# Learned estimates of DFT results (not first-principles results)

* LaAu$_{2}$Zn$_{3}$ in P6/mmm, neutral point defect $\mathrm{V_{Zn}}$, at the Zn-rich extreme: ML-r2SCAN meta-GGA E$_{form}$ 0.85 eV